Estimates, from a fitted model

ML-estimated E_g [electron-volts]
AlAs0.12N0.88, 4.51
Na4RuO5, 1.07
O4RbSrV, 3.79
Cd0.6Cu2S4SnZn0.4, 1.38
Ba6EuTl4Ge4Se17, 1.93
Sr0.96Zn0.04Cl2, 7.31
F-43m CdS0.14O0.86, 1.85
As1.8P0.2S5, 2.35
Eu3Cu2Al2Se8, 1.59
Ho0.02Lu1.98MnCoO6, 1.45
Li2BeGe2O6, 5.84
GeLa2Te3.4S0.6, 0.80
CaIr0.2Pt0.8O3, 0.99
KErS3, 2.46
CdPd3S4, 0.89
Na2Sm2TeH10O11, 4.49